Machine-learning estimates for real and hypothetical materials (not simulated directly)

ML-r²SCAN run on rhodium containing dissolved lithium at 800 kelvin finished: free energy change per solute atom on segregation from the bulk to grain boundaries = -0.26 eV
ML-r²SCAN run on Sb-doped hcp-Co at 550 K finished: free energy change per solute atom on segregation from the bulk to grain boundaries = -0.60 eV
ML-r²SCAN run on copper containing dissolved arsenic at 450 kelvin finished: free energy change per solute atom on segregation from the bulk to grain boundaries = -0.63 eV
ML-r²SCAN run on nickel containing dissolved niobium at 450 kelvin finished: free energy change per solute atom on segregation from the bulk to grain boundaries = -0.62 eV
ML-r²SCAN run on O in hcp Co at 650 K finished: free energy change per solute atom on segregation from the bulk to grain boundaries = -0.88 eV
ML-r²SCAN run on tungsten containing dissolved yttrium at 900 kelvin finished: free energy change per solute atom on segregation from the bulk to grain boundaries = -1.85 eV
ML-r²SCAN run on platinum containing dissolved vanadium at 600 kelvin finished: free energy change per solute atom on segregation from the bulk to grain boundaries = 0.00 eV
ML-r²SCAN run on nickel containing dissolved iodine at 750 kelvin finished: free energy change per solute atom on segregation from the bulk to grain boundaries = -1.31 eV